Approximate values from a learned model for possibly hypothetical materials (not first-principles results):

With ML-r2SCAN, we obtain for the SnWTi6O(100) surface (space group Pmn21, No. 31) a surface energy of 1.99 J/m².
With ML-r²SCAN+U, we obtain for HgCd2TlSb2Br3 (space group Pbcm, No. 57) a formation energy of -0.58 eV per atom.
With ML-r2SCAN, we obtain for Al28Os8Fe8Ge3 (space group P2, No. 3) a bulk modulus of 161 GPa.
Calculations on Ni2TlS3 (space group P-3m1, No. 164) (carriers: electrons) with ML-HSE06 with spin-orbit coupling where it matters yield a mean electron effective mass of 0.47 electron masses.
With ML-HSE06, we obtain for VNb24La7O72 (space group P1, No. 1) a predicted band gap of 2.71 eV.
With ML-r2SCAN, we obtain for the Ir7PdN16(1-10) surface (space group P1, No. 1) a work function of 4.73 eV.
With ML-r2SCAN, we obtain for the KGe3In2(30-31) surface (space group P6/mmm, No. 191) a work function of 3.63 eV.
With ML-r²SCAN+rVV10, we obtain for non-crystalline Ta0.4Ge0.31Ti0.18W0.11Ox (remark: a learned potential made the glass) a density of 5.61 g/cm³.
Calculations on amorphous SiO2/HfO2 with a mixed-oxide dipole layer (75% Ga, 25% Ca) with ML-r2SCAN (remark: a learned potential made the glass; this method failed a lab check; the HfO2 is largely crystalline) yield a threshold shift of -0.215 V.
With ML-r²SCAN+rVV10, we obtain for Ni(001) deposited on Hf-terminated HfB2(0001) (aluminium diboride type) (remark: this method failed a lab check) a work of separation of 5.51 J/m².
With ML-r2SCAN, we obtain for Hf6Cu2PbSO17 (space group Pmma) (at 300 K) an isotopically pure lattice thermal conductivity of 2.15 W/(m K).
With ML-r²SCAN+rVV10, we obtain for the Mg2CdTe3(021) surface (space group Cc, No. 9) a surface energy of 0.45 J/m².
With ML-r2SCAN, we obtain for Bi2VTi8 (space group Immm, No. 71) (remark: without LO-TO splitting) a highest zone-center phonon frequency of 303 cm⁻¹.
With ML-r2SCAN, we obtain for Nb3RhS6 (space group P6322, No. 182) a formation energy of -1.19 eV per atom.
Calculations on Zn4Sn6Ba (space group P-6m2, No. 187) with ML-r2SCAN yield a shear modulus of 15.4 GPa.
Calculations on Pa2InCuMg (space group Imm2, No. 44) with ML-r2SCAN yield a plasma frequency of 2.54 eV.